ML-HSE06 gives Bi₄Se₂S (R3̄) a predicted bandgap energy of 0.00 eV.
ML-HSE06 predicts that Tl₂CeYS₄ (P2/m) has a predicted bandgap energy of 2.50 eV.